ML-r2SCAN gives the (111) surface plane of triclinic Gd4Zr3O12 [P-1, no. 2] an IP of 6.16 eV.